Machine-learning estimates, not calculations

1. sphalerite-type CdTe, fluorine–magnesium complex (F_{Te}–Mg_{Cd}): surrogate HSE06 (remark: shallow levels aren't counted) transition level above valence band (+1/-1) 1.45 eV
2. α-quartz O2Si, silver–nitrogen complex (Ag_{Si}–N_{O}): ML-predicted HSE06 (remark: shallow levels aren't counted) transition level above valence band (+1/0) 2 eV
3. HfO2 (Pca21), C on O's site next to W on Hf's site: ML-predicted HSE06 (remark: shallow levels aren't counted) transition level below conduction band (-6/-8) 0.06 eV
4. HfSiO4 (I41/amd), interstitial H next to interstitial Mn: surrogate HSE06 (remark: shallow levels aren't counted) transition level above valence band (0/-1) 5.3 eV
5. 4H-CSi (#186), chromium–phosphorus complex (Cr_{C}–P_{C}): ML-HSE06 (remark: shallow levels aren't counted) transition level above valence band (+1/0) 2.53 eV
6. monoclinic ordered Hf0.5Zr0.5O2 (#7), carbon–silicon complex (C_{O}–Si_{Zr}), compositionally ordered alloy: ML-predicted HSE06 binding energy (positive if they attract) (Fermi level at mid-gap) 2.94 eV
7. tetragonal rutile O2Sn, gallium–lutetium complex (Ga_{Sn}–Lu_{Sn}): estimated HSE06 (remark: shallow levels aren't counted) transition level above valence band (+1/0) 0.33 eV
8. orthorhombic N2OSi2 (#36), scandium–yttrium complex (Sc_{Si}–Y_{Si}): ML-HSE06 (remark: shallow levels aren't counted) transition level below conduction band (+1/0) 6.08 eV
9. zinc-blende AlAs (F-43m), Re on Al's site next to Ti on Al's site: ML-HSE06 binding energy (positive if they attract) (Re_Al(-1) + Ti_Al(0) → Re_Al–Ti_Al(-1)) 0.35 eV
10. β-Ga2O3, iron–nitrogen complex (Fe_{Ga}–N_{i}): surrogate HSE06 (remark: shallow levels aren't counted) transition level above valence band (-1/-2) 4.16 eV
11. molybdenite (MoS2) (#194), silver–gallium complex (Ag_{Mo}–Ga_{Mo}): surrogate HSE06 (remark: shallow levels aren't counted) transition level above valence band (-2/-3) 0.94 eV
12. corundum (Al2O3), hydrogen–lithium complex (H_{i}–Li_{i}): ML-predicted HSE06 binding energy (positive if they attract) (Fermi level at mid-gap) -0.13 eV
13. diamond-cubic Ge (#227), selenium–hydrogen complex (Se_{Ge}–H_{i}): ML-predicted HSE06 binding energy (positive if they attract) (Fermi level at mid-gap) 1.24 eV
14. rhombohedral LaAlO3 (R-3c), O on La's site next to P on O's site: ML-HSE06 (remark: shallow levels aren't counted) transition level above valence band (-5/-6) 5.08 eV
15. monoclinic O2Zr (#14), iron–vacancy pair moving on the zirconium sublattice, monoclinic, q=0: surrogate r²SCAN migration barrier 2.98 eV
16. GeO2 (P42/mnm), H migration by the interstitial mechanism, rutile, charge -1: estimated r²SCAN migration barrier 0.73 eV
17. β-N4Si3, calcium–titanium complex (Ca_{Si}–Ti_{Si}): ML-estimated HSE06 binding energy (positive if they attract) (Ca_Si(0) + Ti_Si(0) → Ca_Si–Ti_Si(0)) 0.59 eV
18. wurtzite ZnO (P63mc), C on O's site next to Li on Zn's site: surrogate HSE06 (remark: shallow levels aren't counted) transition level above valence band (+5/+4) 0.45 eV
19. cubic SZn (#216), diffusion of interstitial germanium, zinc-blende, q=0: surrogate HSE06 migration barrier 0.74 eV
20. cubic In2O3 (#206), diffusion of interstitial molybdenum, bixbyite, q=+6: ML-predicted HSE06 migration barrier 1.64 eV
21. cubic Sc2O3 (Ia-3), F on O's site next to interstitial vanadium (V, which isn't a vacancy): ML-predicted HSE06 binding energy (positive if they attract) (F_O(0) + vanadium_i(-1) → F_O–vanadium_i(-1)) 0.88 eV
22. BeO (P63mc), Fe migration by the vacancy mechanism, wurtzite, on Be's site, paired with a vacancy of Be, charge 0: surrogate HSE06 migration barrier 2.4 eV
23. A-La2O3, chlorine–hafnium complex (Cl_{O}–Hf_{La}): ML-HSE06 binding energy (positive if they attract) (Cl_O(-1) + Hf_La(-1) → Cl_O–Hf_La(-2)) 0.76 eV
24. rocksalt MgO, silver–scandium complex (Ag_{Mg}–Sc_{Mg}): estimated HSE06 binding energy (positive if they attract) (Fermi level at the valence band's top) -0.28 eV
25. zinc-blende InP (F-43m), W on In's site next to interstitial N: surrogate HSE06 (remark: shallow levels aren't counted) transition level above valence band (+2/+1) 0.73 eV
26. cubic TeZn (#216), diffusion of interstitial palladium, zinc-blende, q=+1: surrogate r²SCAN migration barrier 0.2 eV
27. cubic AsB (#216), diffusion of interstitial vanadium, zinc-blende, q=+2: estimated r²SCAN migration barrier 2.81 eV
28. tetragonal OSn (#129), diffusion of interstitial iron, tetragonal, q=0: surrogate r²SCAN migration barrier 0.55 eV
29. cubic CaF2 (#225), diffusion of interstitial bromine, fluorite-type, q=-1: surrogate r²SCAN migration barrier 0.86 eV
30. monoclinic GaInO4Zn (#10), tungsten–tungsten complex (W_{In}–W_{In}), compositionally ordered alloy: estimated HSE06 binding energy (positive if they attract) (between neutral defects) -0.06 eV
31. anatase TiO2 (I41/amd), Br on O's site next to N on O's site: surrogate HSE06 binding energy (positive if they attract) (Br_O(+1) + N_O(+5) → Br_O–N_O(+6)) -0.28 eV
32. cubic ordered Si0.5Ge0.5 (#216), diffusion of interstitial barium, ordered zinc-blende, q=+2: ML-predicted HSE06 migration barrier 1.71 eV